A fitted model's guesses for possibly hypothetical materials (not simulated directly):

amorphous SiO₂/HfO₂ interface modified by an oxide layer of 75 at.% Nb and 25 at.% P on a cation basis
functional: ML-DFT-r2SCAN
remark: a learned potential made the glass; this method failed a lab check; the HfO2 is largely crystalline
change in threshold voltage: -0.33 V

amorphous SiO2/HfO2 with an oxide layer of 75% Ho and 25% Dy
functional: ML-DFT-r2SCAN
remark: a learned potential made the glass; this method failed a lab check; the HfO2 is largely crystalline
change in threshold voltage: -0.35 V

amorphous SiO₂/HfO₂ interface modified by an oxide layer of 50 at.% Al and 50 at.% Na on a cation basis
functional: ML-DFT-r2SCAN
remark: a learned potential made the glass; this method failed a lab check; the HfO2 is largely crystalline
change in threshold voltage: -0.85 V

amorphous SiO₂/HfO₂ interface modified by an oxide layer of 50 at.% Sn and 50 at.% Yb on a cation basis
functional: ML-DFT-r2SCAN
remark: a learned potential made the glass; this method failed a lab check; the HfO2 is largely crystalline
change in threshold voltage: -0.11 V

amorphous SiO2/HfO2 with an oxide layer of 50% La and 50% Cs
functional: ML-DFT-r2SCAN
remark: a learned potential made the glass; this method failed a lab check; the HfO2 is largely crystalline
change in threshold voltage: -1.34 V

amorphous SiO₂–HfO₂ dielectric stack incorporating an interlayer of radium oxide
functional: ML-DFT-r2SCAN
remark: a learned potential made the glass; this method failed a lab check; the HfO2 is largely crystalline
change in threshold voltage: -1.12 V

amorphous SiO₂/HfO₂ interface modified by an oxide layer of 75 at.% Yb and 25 at.% Th on a cation basis
functional: ML-DFT-r2SCAN
remark: a learned potential made the glass; this method failed a lab check; the HfO2 is largely crystalline
change in threshold voltage: -0.27 V

amorphous SiO2/HfO2 with an oxide layer of Nd
functional: ML-DFT-r2SCAN
remark: a learned potential made the glass; this method failed a lab check; the HfO2 is largely crystalline
change in threshold voltage: -0.57 V

amorphous SiO₂/HfO₂ interface modified by an oxide layer of 75 at.% Pm and 25 at.% Tl on a cation basis
functional: ML-DFT-r2SCAN
remark: a learned potential made the glass; this method failed a lab check; the HfO2 is largely crystalline
change in threshold voltage: -0.71 V

amorphous SiO₂–HfO₂ dielectric stack incorporating an interlayer of cesium oxide
functional: ML-DFT-r2SCAN
remark: a learned potential made the glass; this method failed a lab check; the HfO2 is largely crystalline
change in threshold voltage: -2.19 V

amorphous SiO2/HfO2 with an oxide layer of Pb
functional: ML-DFT-r2SCAN
remark: a learned potential made the glass; this method failed a lab check; the HfO2 is largely crystalline
change in threshold voltage: -0.91 V

amorphous SiO₂/HfO₂ interface modified by an oxide layer of 75 at.% W and 25 at.% Y on a cation basis
functional: ML-DFT-r2SCAN
remark: a learned potential made the glass; this method failed a lab check; the HfO2 is largely crystalline
change in threshold voltage: -0.22 V

amorphous SiO₂/HfO₂ interface modified by an oxide layer of 50 at.% Be and 50 at.% Th on a cation basis
functional: ML-DFT-r2SCAN
remark: a learned potential made the glass; this method failed a lab check; the HfO2 is largely crystalline
change in threshold voltage: -0.21 V

amorphous SiO2/HfO2 with an oxide layer of 75% Ga and 25% Li
functional: ML-DFT-r2SCAN
remark: a learned potential made the glass; this method failed a lab check; the HfO2 is largely crystalline
change in threshold voltage: -0.30 V

amorphous SiO2/HfO2 with an oxide layer of 75% Ti and 25% Dy
functional: ML-DFT-r2SCAN
remark: a learned potential made the glass; this method failed a lab check; the HfO2 is largely crystalline
change in threshold voltage: -0.12 V

amorphous SiO2/HfO2 with an oxide layer of 50% Ra and 50% Yb
functional: ML-DFT-r2SCAN
remark: a learned potential made the glass; this method failed a lab check; the HfO2 is largely crystalline
change in threshold voltage: -0.77 V

amorphous SiO₂/HfO₂ interface modified by an oxide layer of 75 at.% Ta and 25 at.% Lu on a cation basis
functional: ML-DFT-r2SCAN
remark: a learned potential made the glass; this method failed a lab check; the HfO2 is largely crystalline
change in threshold voltage: -0.08 V

amorphous SiO₂/HfO₂ interface modified by an oxide layer of 50 at.% Ho and 50 at.% Ti on a cation basis
functional: ML-DFT-r2SCAN
remark: a learned potential made the glass; this method failed a lab check; the HfO2 is largely crystalline
change in threshold voltage: -0.17 V

amorphous SiO₂/HfO₂ interface modified by an oxide layer of 75 at.% Be and 25 at.% Nd on a cation basis
functional: ML-DFT-r2SCAN
remark: a learned potential made the glass; this method failed a lab check; the HfO2 is largely crystalline
change in threshold voltage: -0.14 V

amorphous SiO₂/HfO₂ interface modified by an oxide layer of 75 at.% Bi and 25 at.% La on a cation basis
functional: ML-DFT-r2SCAN
remark: a learned potential made the glass; this method failed a lab check; the HfO2 is largely crystalline
change in threshold voltage: -0.71 V

amorphous SiO₂/HfO₂ interface modified by an oxide layer of 75 at.% Zr and 25 at.% Ce on a cation basis
functional: ML-DFT-r2SCAN
remark: a learned potential made the glass; this method failed a lab check; the HfO2 is largely crystalline
change in threshold voltage: -0.29 V

amorphous SiO2/HfO2 with an oxide layer of 50% La and 50% Ta, at 3.6×10¹⁴ cations/cm²
functional: ML-DFT-r2SCAN
remark: a learned potential made the glass; this method failed a lab check; the HfO2 is largely crystalline
change in threshold voltage: -0.36 V

amorphous SiO₂/HfO₂ interface modified by an oxide layer of 75 at.% W and 25 at.% Sm on a cation basis
functional: ML-DFT-r2SCAN
remark: a learned potential made the glass; this method failed a lab check; the HfO2 is largely crystalline
change in threshold voltage: -0.26 V

amorphous SiO₂/HfO₂ gate stack with 3.6×10¹⁴ cations/cm² in its 50% Ta–50% La oxide dipole layer
functional: ML-DFT-r2SCAN
remark: a learned potential made the glass; this method failed a lab check; the HfO2 is largely crystalline
change in threshold voltage: -0.36 V

amorphous SiO₂/HfO₂ interface modified by an oxide layer of 50 at.% Sr and 50 at.% Gd on a cation basis
functional: ML-DFT-r2SCAN
remark: a learned potential made the glass; this method failed a lab check; the HfO2 is largely crystalline
change in threshold voltage: -0.86 V

amorphous SiO2/HfO2 with an oxide layer of 50% Be and 50% Eu
functional: ML-DFT-r2SCAN
remark: a learned potential made the glass; this method failed a lab check; the HfO2 is largely crystalline
change in threshold voltage: -0.24 V

amorphous SiO₂/HfO₂ gate stack with 10.9×10¹⁴ cations/cm² in its 50% Ag–50% Lu oxide dipole layer
functional: ML-DFT-r2SCAN
remark: a learned potential made the glass; this method failed a lab check; the HfO2 is largely crystalline
change in threshold voltage: -0.80 V

amorphous SiO₂/HfO₂ interface modified by an oxide layer of 75 at.% Zr and 25 at.% Nb on a cation basis
functional: ML-DFT-r2SCAN
remark: a learned potential made the glass; this method failed a lab check; the HfO2 is largely crystalline
change in threshold voltage: -0.09 V

amorphous SiO2/HfO2 with an oxide layer of 75% Rb and 25% Y
functional: ML-DFT-r2SCAN
remark: a learned potential made the glass; this method failed a lab check; the HfO2 is largely crystalline
change in threshold voltage: -1.74 V

amorphous SiO₂/HfO₂ interface modified by an oxide layer of 75 at.% In and 25 at.% Na on a cation basis
functional: ML-DFT-r2SCAN
remark: a learned potential made the glass; this method failed a lab check; the HfO2 is largely crystalline
change in threshold voltage: -0.65 V

amorphous SiO₂/HfO₂ interface modified by an oxide layer of 75 at.% La and 25 at.% Sr on a cation basis
functional: ML-DFT-r2SCAN
remark: a learned potential made the glass; this method failed a lab check; the HfO2 is largely crystalline
change in threshold voltage: -0.82 V

amorphous SiO₂/HfO₂ interface modified by an oxide layer of 75 at.% Na and 25 at.% Ta on a cation basis
functional: ML-DFT-r2SCAN
remark: a learned potential made the glass; this method failed a lab check; the HfO2 is largely crystalline
change in threshold voltage: -1.33 V